ordered Sr3As1.5P0.5 (space group P21/c)
functional: ML-r2SCAN+rVV10
bulk modulus −V(∂P/∂V): 34 GPa

Pr2 Te1 Y3 (space group Immm)
functional: ML-r2SCAN+rVV10
bulk modulus −V(∂P/∂V): 44 GPa

Ca1 F8 Mg2 Mn1 (space group I-4)
functional: ML-r2SCAN+U
bulk modulus −V(∂P/∂V): 85 GPa

Ag2 Au5 Ca7 Ge4 Ir1 (space group C2/c)
functional: ML-r²SCAN
bulk modulus −V(∂P/∂V): 65 GPa